{"formula": "RuAl(110) on AlF3(10−10) (rhombohedral trifluoride structure)", "xc": "ML-r2SCAN+rVV10 with HSE06 band edges", "electron barrier [eV]": 2.58}
{"formula": "Rh (111)/Sr-ended SrSnO3 (010) (orthorhombic perovskite type)", "xc": "ML-r2SCAN+rVV10 with HSE06 band edges", "electron barrier [eV]": 0.72}
{"formula": "Ir (111)/BeO (11−20) (wurtzite type)", "xc": "ML-r2SCAN+rVV10 with HSE06 band edges", "electron barrier [eV]": 5.76}
{"formula": "Cu (001)/LaScO3 (010) (orthorhombic perovskite type)", "xc": "ML-r2SCAN+rVV10 with HSE06 band edges", "electron barrier [eV]": 3.08}
{"formula": "Ir (111)/PbO (001) (litharge type)", "xc": "ML-r2SCAN+rVV10 with HSE06 band edges", "electron barrier [eV]": 0.80}
{"formula": "Cu(111) on LaInO3(001) (orthorhombic perovskite structure)", "xc": "ML-r2SCAN+rVV10 with HSE06 band edges", "electron barrier [eV]": 1.62}
{"formula": "Zr(0001) on SnO2(110) (rutile structure)", "xc": "ML-r2SCAN+rVV10 with HSE06 band edges", "electron barrier [eV]": -0.45}
{"formula": "Al3Sc (111)/HfGeO4 (001) (scheelite type)", "xc": "ML-r2SCAN+rVV10 with HSE06 band edges", "electron barrier [eV]": 1.65}